Surrogate-model predictions

Q: What does estimated HSE06 give for the Sc_Hf-Si_Hf pair in monoclinic HfO2 [P21/c]?
A: The binding energy (positive if they attract) (Sc_Hf(-1) + Si_Hf(-1) → Sc_Hf–Si_Hf(-2)) is 0.07 eV.